Neural-network predictions for possibly hypothetical materials.

With ML-r2SCAN shifted to the HSE06 gap, we obtain for KLi$_{3}$O$_{4}$Si (I4/m, No. 87) a real refractive index (589 nm) of 1.60.
Calculations on Y2Sc4O9 (P-3c1) with ML-r2SCAN shifted to the HSE06 gap yield a real refractive index (589 nm) of 2.00.
With ML-r2SCAN+rVV10 shifted to the HSE06 gap, we obtain for GeHg$_{4}$S$_{6}$ (Cc, No. 9) a real refractive index (589 nm) of 2.97.
Calculations on Cs$_{2}$F$_{7}$Ni$_{2}$Tl (I4/mmm, No. 139) with ML-r2SCAN shifted to the HSE06 gap yield a real refractive index (589 nm) of 1.67.